Estimated by a model fitted to DFT

With ML-predicted HSE06 hybrid DFT, we obtain for a pair made of vanadium on the C site and Be on the Si site in 3C-silicon carbide a binding energy (positive = bound) for E_F = E_v + E_g/2 of 2.62 eV.
Calculations on Ni replacing a Hf atom paired with a Be interstitial in monoclinic HfO2 (P21/c) with estimated HSE06 yield a binding energy when E_F lies at the host's own trapped hole's level of 0.11 eV.
Calculations on Ag interstitial in the +2 charge state in GaN (wurtzite) with estimated r2SCAN yield a rate-limiting migration barrier of 0.85 eV.
With ML-HSE06, we obtain for the V_O-Be_i pair in sapphire (Al2O3) a binding energy (positive if they attract) (v_O(-2) + Be_i(0) → v_O–Be_i(-2)) of 2.35 eV.